Estimates for ideal, clean interfaces

1. Cu(111) on top of Ca-terminated orthorhombic perovskite-type CaSnO3(010): surrogate r2SCAN+rVV10 (remark: this method failed a lab check: a work of adhesion's change between two substrates) interfacial work of separation 1 J/m2
2. P-3m1 TiSe2(0001) on I4/mmm Na2HgO2(110): surrogate r2SCAN+rVV10 (remark: this method failed a lab check: work of separation) interfacial work of separation 0.3 J/m2